Estimates for ideal, clean interfaces

* monoclinic Al2O3(100)/K2SO4(001): ML-estimated r2SCAN+rVV10 separation work 0.38 J/m^2
* TiSi2(010) [Cmcm]/RhSi(100): ML-estimated r2SCAN+rVV10 separation work 3.06 J/m^2
* MgAu(111)/MoO3(100): ML-estimated r2SCAN+rVV10 (remark: this method failed a lab check: work of separation) separation work 1.73 J/m^2
* Ta2AlC(0001)/GaAs(100): ML-estimated r2SCAN+rVV10 (remark: this method failed a lab check: work of separation) separation work 3.16 J/m^2
* Ti6Ge5(011)/KSmS2(10-14): ML-estimated r2SCAN+rVV10 (remark: this method failed a lab check: work of separation) separation work 1.25 J/m^2
* Ti2GaN(0001)/Sc5Si3(10-10): ML-estimated r2SCAN+rVV10 separation work 3.94 J/m^2
* YB6(110)/InN(11-20): ML-estimated r2SCAN+rVV10 (remark: this method failed a lab check: work of separation) separation work 2.58 J/m^2
* Cu(100)/YPtSb(100): ML-estimated r2SCAN+rVV10 (remark: this method failed a lab check: work of separation) separation work 2.12 J/m^2
* Ir2Si(001)/monoclinic HfO2(10-1): ML-estimated r2SCAN+rVV10 (remark: this method failed a lab check: work of separation) separation work 1.45 J/m^2
* Zr(0001)/VN(110): ML-estimated r2SCAN+rVV10 (remark: this method has passed no lab check, and failed one on pairs that react) ideal work of separation (W_sep) 4.79 J/m^2
* Ag(100)/AgCu2PS4(110): ML-estimated r2SCAN+rVV10 (remark: this method failed a lab check: work of separation) separation work 0.75 J/m^2
* GaAs(100)/NaYS2(10-14): ML-estimated r2SCAN+rVV10 separation work 0.78 J/m^2
* TiRu(110)/BaGeO3(001): ML-estimated r2SCAN+rVV10 (remark: this method failed a lab check: work of separation) separation work 1.17 J/m^2
* WC(10-11)/Cu2ZnSiS4(010): ML-estimated r2SCAN+rVV10 (remark: this method failed a lab check: work of separation) separation work 1.86 J/m^2
* TiN(100)/Cu2HgSiTe4(001): ML-estimated r2SCAN+rVV10 (remark: this method failed a lab check: work of separation) separation work 0.98 J/m^2
* Ni3Se2(10-11)/ZrC(100): ML-estimated r2SCAN+rVV10 separation work 1.48 J/m^2
* Hf(0001)/ScPd3(110): ML-estimated r2SCAN+rVV10 separation work 4.74 J/m^2
* Ta5Si3(211)/Zr(10-11): ML-estimated r2SCAN+rVV10 separation work 4.04 J/m^2
* P63/mmc Mg(10-10) on P63/mmc Lu(10-11): ML-estimated r2SCAN+rVV10 separation work 2 J/m^2
* ZrC(100)/BaNbO3(110): ML-estimated r2SCAN+rVV10 separation work 1.69 J/m^2
* HfN(100)/Tc(10-10): ML-estimated r2SCAN+rVV10 separation work 3.56 J/m^2
* Mo3Ga(111)/Rb2TeCl6(111): ML-estimated r2SCAN+rVV10 (remark: this method failed a lab check: work of separation) separation work 1.61 J/m^2
* HoTe(100)/Y5Ge3(10-10): ML-estimated r2SCAN+rVV10 separation work 1.51 J/m^2
* AlInAs2(112) [zincblende (110)]/orthorhombic SrZrO3(001): ML-estimated r2SCAN+rVV10 separation work 1.51 J/m^2